Estimated by a model fitted to DFT

Within ML-HSE06, Be on C's site next to vanadium (V, which isn't a vacancy) on Si's site in 4H-SiC [P63mc] is found to have a pair binding energy for neutral pair from neutral constituents (positive means attraction) of 1.84 eV.

The In–W complex (In$_{\mathrm{Zr}}$–W$_{\mathrm{Zr}}$) in monoclinic zirconium oxide was studied in ML-HSE06 (remark: shallow levels aren't counted), where its ε(−/2−) − E$_{v}$ equals 5 eV.